Surrogate-model predictions

Task: estimate the ML-predicted r2SCAN+rVV10 result for P6322 BaAl2O4 (0001) with a P6/mmm LaGa2 (0001) overlayer (remark: this method failed a lab check: work of separation).
Answer: work of separation 1.54 J/m²

Q: What does ML-predicted r2SCAN+rVV10 give for P4/mmm K2PdCl4 (001) with a Pbcn Mo2C (111) overlayer (remark: this method failed a lab check: work of separation)?
A: The work of separation is 1.84 J/m².

Q: What does ML-predicted r2SCAN+rVV10 give for I4/mcm Ta2Si(101) on R-3m MoB2(10-14)?
A: The work of separation is 4.25 J/m².

Q: What does ML-predicted r2SCAN+rVV10 give for I4/mmm Pr2O2Te(101) on Fm-3m CoO(100)?
A: The work of separation is 0.87 J/m².

Q: What does ML-predicted r2SCAN+rVV10 give for Fm-3m PbS(110) on Fm-3m AgBr(110)?
A: The work of separation is 0.93 J/m².

Task: estimate the ML-predicted r2SCAN+rVV10 result for Pm-3m HfIr3(100) on P-4m2 InGaP2(112) [zincblende (110)] (remark: this method failed a lab check: work of separation).
Answer: work of separation 3.94 J/m²

Q: What does ML-predicted r2SCAN+rVV10 give for Fddd Ag2SO4 (001) with a P-62m Pd2Ge (11-21) overlayer (remark: this method failed a lab check: work of separation)?
A: The work of separation is 1.15 J/m².

Task: estimate the ML-predicted r2SCAN+rVV10 result for P42/mnm SnO2 (101) with an I41/amd LuPO4 (110) overlayer.
Answer: work of separation 0.97 J/m²

Task: estimate the ML-predicted r2SCAN+rVV10 result for I-42d SiO2 (001) with a Cmc21 WP2 (010) overlayer (remark: this method failed a lab check: work of separation).
Answer: work of separation 1.28 J/m²

Task: estimate the ML-predicted r2SCAN+rVV10 result for Pa-3 MgTe2(110) on Fm-3m Li2S(110).
Answer: work of separation 0.52 J/m²

Task: estimate the ML-predicted r2SCAN+rVV10 result for P63mc CdS (11-20) with a Pm-3m MgAg (100) overlayer (remark: this method failed a lab check: work of separation).
Answer: work of separation 1.07 J/m²

Task: estimate the ML-predicted r2SCAN+rVV10 result for F-43m NiMnSb (100) with a Fm-3m TiN (100) overlayer.
Answer: work of separation 2.95 J/m²

Q: What does ML-predicted r2SCAN+rVV10 give for P63/mmc Ru2B3(10-12) on I-42d ZnSnAs2(101) (remark: this method failed a lab check: work of separation)?
A: The work of separation is 2 J/m².

Q: What does ML-predicted r2SCAN+rVV10 give for Pnnm CaBr2(010) on I41/amd HfSiO4(100)?
A: The work of separation is 0.71 J/m².

Task: estimate the ML-predicted r2SCAN+rVV10 result for Pm-3m RbAu (100) with a P4/nmm LaSF (001) overlayer.
Answer: work of separation 0.66 J/m²

Q: What does ML-predicted r2SCAN+rVV10 give for P-3m1 CaMg2As2 (10-11) with a Pm-3m Pd3Sn (110) overlayer (remark: this method failed a lab check: work of separation)?
A: The work of separation is 1.83 J/m².